Approximate values: calculated results with some random noise added.

Our approximate r2SCAN estimate of the migration barrier along [0 0 1] for Hf migration by the interstitial mechanism in Ga2O3 (C2/m, β-phase, charge +4) (remark: In r2SCAN a form with the displaced host atom further from the guest, or the host further rearranged, lies up to 0.4 eV below the lowest compact form) is 1.42 eV.
Our approximate r2SCAN estimate of the migration barrier along [0 0 1] for diffusion of interstitial tin in β-Ga2O3 (charge state +4) (remark: r2SCAN's barrier changed by +0.36 eV from the smaller supercell to the larger, so it may not be converged in the cell's size; In r2SCAN a form with the displaced host atom further from the guest, or the host further rearranged, lies up to 0.5 eV below the lowest compact form) is about 0.61 eV.
For diffusion of interstitial sodium in zincblende BN (charge state +1), approximate HSE06 gives the energy barrier for three-dimensional migration as 2.0 eV.
Approximate HSE06 energy barrier for three-dimensional migration for vacancy-mediated sulfur diffusion on the oxygen sublattice in zircon-type ZrSiO4 (charge state +2): about 2.47 eV.
With exchange and correlation described by approximate r2SCAN, the migration barrier along [0 1 0] for diffusion of interstitial germanium in orthorhombic YF3 (charge state 0) is about 0.67 eV.
In the case of vacancy-mediated germanium diffusion on the silicon sublattice in diamond-cubic Si (charge state 0), the energy barrier for three-dimensional migration from approximate HSE06 is about 0.09 eV.
For diffusion of interstitial tin in diamond-cubic Ge (charge state +2), the energy barrier for three-dimensional migration expected from approximate r2SCAN is 1.56 eV.
Within the approximate r2SCAN approximation, the energy barrier for three-dimensional migration for vacancy-mediated beryllium diffusion on the calcium sublattice in fluorite-type CaF2 (charge state -2) takes the value 1.59 eV.
